Estimated by a model fitted to DFT

According to ML-estimated r2SCAN+rVV10, ThN (100) grown on β-Co (111) has a work of separation (WoS) of 2.87 J m⁻².

At the ML-estimated r2SCAN+rVV10 level, MnPd (110) grown on CoGe (001) shows a work of separation (WoS) of 3.43 J m⁻².

According to ML-estimated r2SCAN+rVV10, R-3m Bi(0001) on I4/m Zr5Te4(110) has a work of separation (WoS) of 0.52 J m⁻².

According to ML-estimated r2SCAN+rVV10, PaN (100) grown on YP (100) has a work of separation (WoS) of 1.38 J m⁻².

At the ML-estimated r2SCAN+rVV10 level, HoHg (110) grown on TaB₂ (10-11) shows a work of separation (WoS) of 2.48 J m⁻².

According to ML-estimated r2SCAN+rVV10, V₂AlC (0001) grown on t-HfO₂ (100) (remark: this method failed a lab check: work of separation) has a work of separation (WoS) of 2.39 J m⁻².

At the ML-estimated r2SCAN+rVV10 level, the Rh (111)/Pd₂Si (10−11) interface (remark: this method has passed no lab check, and failed one on pairs that react) shows an interfacial cleavage energy of 3.56 J m⁻².

According to ML-estimated r2SCAN+rVV10, PaN (100) grown on Hf₃Te₂ (001) has a work of separation (WoS) of 1.25 J m⁻².

According to ML-estimated r2SCAN+rVV10, HfMo₂ (100) grown on LuRh₂ (100) has a work of separation (WoS) of 5.98 J m⁻².

According to ML-estimated r2SCAN+rVV10, Nb₃B₄ (001) grown on SrAg₅ (10-10) has a work of separation (WoS) of 2.64 J m⁻².

At the ML-estimated r2SCAN+rVV10 level, SiTe₂ (0001) grown on SrO (100) (remark: this method failed a lab check: work of separation) shows a work of separation (WoS) of 0.43 J m⁻².

At the ML-estimated r2SCAN+rVV10 level, Ti₅Al₂C₃ (0001) grown on Sc₃InN (111) shows a work of separation (WoS) of 4.04 J m⁻².